Surrogate-model predictions

## low quartz (SiO2), 1NN complex of an extra C atom between lattice sites with Zr substituting for Si
ML-HSE06 results
binding energy (positive if they attract) (between neutral defects): 0.72 eV

## monoclinic ZrO2, Mn interstitial beside Ta replacing a Zr atom
ML-predicted HSE06 results
charge-conserving binding energy for Ta_Zr(+1) + Mn_i(+2) → Ta_Zr–Mn_i(+3): -0.27 eV

## wurtzite AlN (P63mc), Re_Al substitutional defect in the first coordination shell of a single N vacancy
ML-predicted HSE06 results
reaction energy gain for Re_Al(+2) + v_N(+1) → Re_Al–v_N(+3): -0.88 eV

## alpha-quartz GeO2, single Li interstitial with Cr at an interstitial site as its nearest neighbour
ML-predicted HSE06 results
fixed-charge binding energy (q = -1): 1 eV

## 4H-SiC, Cl interstitial next to an extra, interstitial Cu atom
surrogate HSE06 results
binding energy (positive if they attract) (Cl_i(-1) + Cu_i(-1) → Cl_i–Cu_i(-2)): 0.31 eV

## wurtzite GaN, single Y atom replacing Ga adjacent to F at a site normally held by N
ML-estimated HSE06 results
binding energy at E_F = the conduction band's bottom: 0.8 eV

## monoclinic Ga2O3, single Na interstitial and the Zr_Ga substitutional defect on neighbouring sites
surrogate HSE06 results
binding energy (positive if they attract) (Fermi level at the host's own trapped hole's level): -0.34 eV

## Hf0.5Zr0.5O2 in hafnia's polar orthorhombic form, with Hf and Zr in alternate (001) planes, vacant Zr site next to an extra, interstitial Na atom
ML-HSE06 results
fixed-charge binding energy for v_Zr(-1) + Na_i(+1) → v_Zr–Na_i(0): 1.89 eV

## crystalline InGaZnO4, with Ga and Zn ordered in rows, tellurium substituting for oxygen next to interstitial nitrogen
estimated HSE06 results
binding energy at E_F = the valence band's top: -1.64 eV

## ZB GaAs, Si on Ga's site next to interstitial Ni
surrogate HSE06 results
binding energy (Fermi level at the valence band's top): -0.2 eV

## monoclinic HfO2 (P21/c), Br on the O sublattice adjacent to Sr occupying one Hf site
ML-predicted HSE06 results
binding energy of the complex formed via Br_O(+3) + Sr_Hf(+1) → Br_O–Sr_Hf(+4): 0.84 eV

## 2H-MoS2, complex of the vanadium interstitial and a missing S atom
estimated HSE06 results
association energy (positive means attraction) for v_S^{-1} + vanadium_i^{+1} → (v_S-vanadium_i)^{0}: 2.33 eV